# Approximate values from a learned model for possibly hypothetical materials (not simulated directly)

ML-r2SCAN run on AlBe₁₅Ge₁₆P₃₂ (I-4) finished: cohesive energy of the solid = 3.94 eV/atom
ML-r2SCAN shifted to the HSE06 gap run on ZrCs₂SbPO₈ (P-1) finished: α_dir(589 nm) = 0.0 per μm